| Crystal | Functional | Remark | n-type Schottky barrier height [eV] |
|---|---|---|---|
| Fm-3m TbAs(100) on P-4m2 Si3Ge(112) [diamond structure (110)] | ML-r2SCAN+rVV10 with HSE06 band edges | this method failed a lab check; 4f levels left out | 0.42 |
| LaLuO₃ (111) contacted by Au (111) | ML-r2SCAN+rVV10 with HSE06 band edges | this method failed a lab check | 4.37 |
| I4/mmm MoSi2(101) on P42/mnm GeO2(100), fit 3 | ML-r2SCAN+rVV10 with HSE06 band edges | this method failed a lab check | 0.00 |
| RbSmSe₂ (0001) contacted by LaBi (100) | ML-r2SCAN+rVV10 with HSE06 band edges | this method failed a lab check; 4f levels left out | 2.52 |